Read every value below as a machine-learned estimate of what the stated method would give, not as a calculation or measurement. Some random noise has been added.

Note on a complex of substitutional In and an interstitial Nb atom in diamond cubic Si (Fd3̄m, #227): binding energy (positive if they attract) (between neutral defects) with ML-estimated HSE06 hybrid DFT is 1.3 eV.
For a system consisting of interstitial Nb next to interstitial Pt in diamond-cubic Ge (Fd-3m), the ML-estimated HSE06 hybrid DFT association energy (neutral defects, energy cost of separating the pair) is 0.9 eV.
Note on the H-Sr pair (HGe–SrGe) in α-germanium: E_b (neutral pair from neutral constituents, positive = bound) with ML-estimated HSE06 hybrid DFT is 3.26 eV.
We consider a F<sub>i</sub>-Bi<sub>Ge</sub> pair in diamond-cubic Ge, for which the ML-estimated HSE06 hybrid DFT binding energy E<sub>b</sub> (neutral pair from neutral constituents, energy cost of separating the pair) is 1.47 eV.
Applied to the Ag_i–Fe_Si center in zinc blende SiGe (ordered alloy), ML-estimated HSE06 hybrid DFT gives the binding energy (positive if they attract) (between neutral defects) as 1.5 eV.
Question: For a vacant site bordered by two B and one N in substitutional positions in diamond-cubic germanium (Fd-3m) (remark: all defects neutral), what is the cumulative binding energy in ML-estimated HSE06 hybrid DFT? Answer: 1.5 eV.
Here the association energy for neutral defects (isolated defects minus complex) for vanadium on Si's site next to interstitial Co in diamond cubic Si (Fd-3m) is given by ML-estimated HSE06 hybrid DFT as 1.3 eV.
System: a nearest-neighbor In_{Si}–Au_{Si} pair in zinc blende SiGe (F-43m, an ordered alloy); functional: ML-estimated HSE06 hybrid DFT; complex binding energy for neutral pair from neutral constituents (positive means attraction): 0.83 eV.
As for a Fe_Ge-O_Ge pair in diamond-cubic Ge, the E_bind (> 0 is attractive) for neutral defects with ML-estimated HSE06 hybrid DFT comes out at 1.3 eV.
